Crystal & Method & γ$_{int}$ [J/m²] \\
\hline
Mo$_{3}$Os/Si(001) Schottky junction, with interfacial O & ML-r²SCAN & -0.03 \\
Sc3Si5 on SiGe(001) & ML-r²SCAN & 0.79 \\